ML-r²SCAN+rVV10 predicts that a (11-2)-oriented MoNbS5Zr surface [C2/c, #15] has a specific surface energy of 0.70 J m-2.

ML-HSE gives a (21-30)-oriented C3Lu5N surface [P63mc, #186] (from the bulk band edges) an ionisation energy of 3.05 eV.